Estimates, from a fitted model

For each compound: ML-estimated formation energy [eV/at.]; ML-estimated bulk modulus [GPa]
MgAlCo$_4$ is -0.20, 137
Ag$_4$ClO$_{12}$V$_3$Zn$_3$ (P$\bar{4}$3n, #218) is -1.6, 85
NbI is -0.42, 36.0
Zr$_{3.37}$Si$_{0.63}$ is -0.43, 108
GdTm is -0.09, 41.7
I41/a N21P8 is 0.16, 43.8
SrTi$_3$NiO$_8$ is -3.0, 159
Tb$_3$NbO$_7$ (Cmcm, #63) is -3.6, 139
MgNi$_3$ is -0.16, 133
LaSeClO$_3$ is -2.4, 58
FeCo$_2$Rh is -0.11, 186
La2H3N5 is -0.79, 69
Rb(AgTe)$_2$ (I4/mmm, #139) is -0.50, 28.5
YCo$_3$(BO$_3$)$_4$ is -2.3, 185
Sr$_6$Ho$_2$Ge$_4$O$_{17}$ is -3.0, 99
LiRb2CeCl6 (#225) is -2.5, 22.2
Rb3SiSnP3F24 is -2.9, 14.5
SrH$_{10}$C$_{10}$ is -0.05, 12.3
GaO$_3$ is -1.2, 93
MoWO$_6$ is -2.1, 71
Sc$_2$Ga is -0.60, 77
Nb$_2$NiF$_{12}$ is -3.0, 21.3
Cd$_3$N$_2$ is 0.25, 112
Bi3Ru2Br6Cl9 is -0.79, 14.6